Calculated results with some random noise added

## 4H-SiC (P63mc), Be on Si's site next to Ga on Si's site
approximate hybrid DFT (HSE06) results
binding energy for Be<sub>Si</sub><sup>0</sup> + Ga<sub>Si</sub><sup>-</sup> -> (Be<sub>Si</sub>-Ga<sub>Si</sub>)<sup>-</sup> (energy released on pairing): 0.44 eV

## alpha-alumina, F-O pair (F<sub>O</sub>–O<sub>i</sub>)
approximate hybrid DFT (HSE06) results
remark: the host may rearrange around F_O–O_i(+2)
binding energy for F<sub>O</sub><sup>+</sup> + O<sub>i</sub><sup>+</sup> -> (F<sub>O</sub>-O<sub>i</sub>)<sup>2+</sup> (energy released on pairing): 0.18 eV

## hexagonal lanthanum oxide (P-3m1, trigonal), N-N pair (NO–NO)
approximate hybrid DFT (HSE06) results
remark: the host may rearrange around N_O(+2); a level of N_O–N_O may be missing
binding energy for N<sub>O</sub><sup>0</sup> + N<sub>O</sub><sup>2+</sup> -> (N<sub>O</sub>-N<sub>O</sub>)<sup>2+</sup> (energy released on pairing): 3.51 eV

## rutile titanium dioxide (P4<sub>2</sub>/mnm, tetragonal), vacancy-H pair (V<sub>O</sub>–H<sub>i</sub>)
approximate hybrid DFT (HSE06) results
remark: sensitive to the host's soft mode; v_O–H_i(+3) may not be converged
binding energy for Fermi level in the middle of the gap (energy released on pairing): 0.08 eV

## monoclinic zirconia, N-Sc pair (NO–ScZr)
approximate hybrid DFT (HSE06) results
remark: N_O–Sc_Zr(+4) may not be converged
binding energy for N<sub>O</sub><sup>5+</sup> + Sc<sub>Zr</sub><sup>-</sup> -> (N<sub>O</sub>-Sc<sub>Zr</sub>)<sup>4+</sup> (energy released on pairing): 2 eV

## bixbyite In2O3 (Ia-3), Ca on In's site
approximate hybrid DFT (HSE06) results
acceptor level (−/0) above E<sub>v</sub>: 1.08 eV

## HfZrO<sub>4</sub> (HZO) (Pc, monoclinic), La-La pair (LaZr–LaZr), alloy with ordered site occupancy
approximate hybrid DFT (HSE06) results
remark: La_Zr–La_Zr(+1) has rearranged away from the named sites; the host may rearrange around La_Zr–La_Zr(+1); a lower state of La_Zr–La_Zr(+1) may be missing; La_Zr–La_Zr(0) has rearranged away from the named sites; the host may rearrange around La_Zr–La_Zr(0)
donor level (0/+) above E<sub>v</sub>: 0.53 eV

## hcp cobalt, vacancy-assisted diffusion of substitutional Pt on Co sites
approximate DFT (r2SCAN) results
migration barrier in all three dimensions: 0.83 eV

## rhombohedral lanthanum aluminate, Sr-vacancy pair (SrLa–VO)
approximate hybrid DFT (HSE06) results
acceptor level (−/0) above E<sub>v</sub>: 3.97 eV

## h-boron nitride (P6<sub>3</sub>/mmc, hexagonal), C-vacancy pair (CB–VN)
approximate hybrid DFT (HSE06) results
remark: C_B–v_N can rearrange into a lower defect
binding energy for C<sub>B</sub><sup>-</sup> + V<sub>N</sub><sup>-</sup> -> (C<sub>B</sub>-V<sub>N</sub>)<sup>2-</sup> (energy released on pairing): 3.92 eV

## zinc blende GeSi, Sn-vacancy pair (SnGe–VGe), alloy with ordered site occupancy
approximate hybrid DFT (HSE06) results
remark: Sn_Ge–v_Ge(0) can rearrange into a lower defect; Sn_Ge(0) can rearrange into a lower defect; v_Ge(0) can rearrange into a lower defect
binding energy for neutral pair from neutral constituents (energy released on pairing): 1.02 eV

## 2H-molybdenum disulfide (P6<sub>3</sub>/mmc, hexagonal), P-Ta pair (PS–TaMo)
approximate hybrid DFT (HSE06) results
binding energy for neutral pair from neutral constituents (energy released on pairing): 0.43 eV